Estimates from a network trained on simulations for known or invented materials (not simulated directly):

[ML-r2SCAN+rVV10] Ni4Al (space group P4/mmm): bulk modulus = 210 GPa
[ML-r2SCAN+rVV10] amorphous Ti-doped GeO2 (7 cation % Ti) (remark: a learned potential made the glass): density = 3.57 g/cm³
[ML-HSE06] amorphous As68Al20Ti12 oxynitride with 38% N (remark: a learned potential made the glass): estimated gap with tail states = 2.91 eV
[ML-r2SCAN+rVV10] Bi2BrClO2 (space group P-3) (remark: without LO-TO splitting): highest zone-center phonon = 509 cm⁻¹
[an ML model of a dielectric-dependent hybrid+SOC] KTa0.25Nb0.75O3/Ba0.5Pb0.5TiO3, pseudomorphic on La0.5Y0.5Sc0.75Lu0.25O3(001) (remark: this method failed a lab check): electron barrier from the first layer into the second = 0.29 eV
[ML-r2SCAN+rVV10] Cu(001) on TiSi-ended Ti5Si3(0001) (Mn5Si3 structure) (remark: this method failed a lab check): work of separation = 3.25 J/m²
[ML-r2SCAN+rVV10] amorphous lanthanum niobium oxide (Nb/(La+Nb) = 0.47) (remark: a learned potential made the glass): Young's modulus = 77 GPa
[ML-r2SCAN] amorphous Sc39La36Ta25 oxide (remark: a learned potential made the glass): estimated gap with tail states = 4.00 eV
[ML-r2SCAN+D3] AsNaSe3Sr (space group P-3): shear modulus = 12.2 GPa
[ML-r2SCAN+rVV10] BaCuAgSb2 (barium copper silver antimonide) (space group P4/nmm): formation energy = -0.57 eV per atom
[ML-r2SCAN] Zn3ScAlO6 (space group R3m) (remark: without LO-TO splitting): highest zone-center phonon = 704 cm⁻¹
[ML-r2SCAN+rVV10 with HSE06 band edges] 1L PdS2/Rh(100) (remark: this method failed a lab check): electron barrier = 0.78 eV